NdIrSi [P6₃/mmc] by ML-DFT-r2SCAN -> resistivity ρ at 300 K 45.9 μΩ cm
amorphous Mg44Y37Si19 oxide by an ML model of a learned potential -> dens. 3.92 g/cm3
Pt [Fm-3m], dilute Sn solute by ML-DFT-r2SCAN -> enthalpy of solution from the pure element -1.45 eV
CaBeCd₂O₄ [I4̄2d], single Cd ↔ Be site swap, charge: 0 by ML-r²SCAN+rVV10 -> site-exchange energy for two neighboring atoms 0.73 eV
a-ZnO-ZrO₂-GeO₂ (molar ratio 55:31:14) by ML-r²SCAN+rVV10 (remark: a learned potential made the glass) -> elastic modulus 103 GPa
K3AlAs2 [Ibam], (211) surface, from the bulk band edges by ML-DFT-HSE06 -> VBM depth below vacuum 2.73 eV
ZnRh₂Se₄ [P6₃/mmc] by ML-DFT-r2SCAN -> bulk modulus K 79 GPa
Y₂Ta₂Ti₈Sn₃Ir₁₀ [F4̄3m], single Ti ↔ Ir site swap, charge: 0 by ML-DFT-r2SCAN -> site-exchange energy for two neighboring atoms 1.11 eV